Surrogate-model predictions

When nitrogen interstitial migration in α-quartz GeO₂ (+1 charge state) is calculated with surrogate r2SCAN, the migration barrier is 1.36 eV.
We ran ML-estimated HSE06 on an oxygen interstitial defect next to arsenic incorporated on the silicon sublattice (Oᵢ–As_Si) in beta-Si₃N₄ [P6₃/m] and found that its complex binding energy for Fermi level at the valence band maximum (positive means attraction) is -0.15 eV.
When a copper interstitial defect next to a chromium interstitial defect (Cuᵢ–Crᵢ) in wurtzite GaN is calculated with surrogate HSE06 (remark: shallow levels aren't counted), the (0/+) donor level above the valence band is 2.88 eV.
When F on O's site next to interstitial Cl in beta-Ga2O3 [C2/m] is calculated with ML-estimated HSE06 (remark: shallow levels aren't counted), the (+/2+) double donor level above the valence band is 2.27 eV.
We ran estimated HSE06 on tungsten incorporated on the molybdenum sublattice next to tungsten incorporated on the molybdenum sublattice (WMo–WMo) in 2H-MoS₂ and found that its complex binding energy for Fermi level in the middle of the gap (positive means attraction) is -0.17 eV.
We ran ML-HSE06 on yttrium incorporated on the hafnium sublattice next to selenium incorporated on the oxygen sublattice (YHf–SeO) in HfO₂ [Pca2₁] and found that its complex binding energy for neutral pair from neutral constituents (positive means attraction) is 1.31 eV.
When Be on In's site next to Fe on In's site in zinc-blende InP [F-43m] is calculated with surrogate HSE06, the complex binding energy for neutral pair from neutral constituents (positive means attraction) is 0.22 eV.
When nitrogen-vacancy-assisted migration of nitrogen-site gallium in rock-salt ZrN is calculated with surrogate r2SCAN, the migration barrier is 3.89 eV.
When a nickel interstitial defect next to a substitutional gold atom (Niᵢ–Au_Si) in c-Si is calculated with ML-predicted HSE06, the complex binding energy for (Au_Si–Niᵢ)⁰ formed from Au_Si⁰ + Niᵢ⁰ (positive means attraction) is 0.64 eV.
We ran ML-estimated HSE06 on As on Si's site next to interstitial Ni in 4H-SiC [P63mc] (remark: shallow levels aren't counted) and found that its (+/2+) double donor level above the valence band is 0.45 eV.
We ran estimated HSE06 on zinc incorporated on the aluminum sublattice next to selenium incorporated on the oxygen sublattice (ZnAl–SeO) in rhombohedral LaAlO₃ and found that its complex binding energy for Fermi level in the middle of the gap (positive means attraction) is 0.29 eV.
We ran ML-HSE06 on Al on Sn's site next to W on Sn's site in α-SnO [P4/nmm] and found that its complex binding energy for neutral pair from neutral constituents (positive means attraction) is 0.66 eV.
We ran ML-estimated HSE06 on magnesium incorporated on the aluminum sublattice next to arsenic incorporated on the aluminum sublattice (MgAl–AsAl) in theta-Al₂O₃ (remark: shallow levels aren't counted) and found that its (-/0) acceptor level above the valence band is 3.73 eV.
We ran ML-HSE06 on an iron interstitial defect next to a fluorine interstitial defect (Feᵢ–Fᵢ) in m-ZrO₂ (remark: shallow levels aren't counted) and found that its (2-/-) double acceptor level above the valence band is 5.18 eV.
When a nickel interstitial defect next to an iron interstitial defect (Niᵢ–Feᵢ) in cubic Sc₂O₃ is calculated with surrogate HSE06, the complex binding energy for (Feᵢ–Niᵢ)⁰ formed from Feᵢ⁰ + Niᵢ⁰ (positive means attraction) is 0.5 eV.
When Mg on La's site next to Zr on La's site in hexagonal La2O3 [P-3m1] is calculated with estimated HSE06, the complex binding energy for (Mg_La–Zr_La)²⁺ formed from Mg_La⁺ + Zr_La⁺ (positive means attraction) is 0.4 eV.